Rough figures, taken from calculations and perturbed at random

When the C(O)-Ta(Hf) complex in m-hafnium oxide is calculated with approximate HSE06, the association energy ((C(O)–Ta(Hf))²⁻ formed from C(O)²⁻ + Ta(Hf)⁰, energy cost of separating the pair) is 0.28 eV.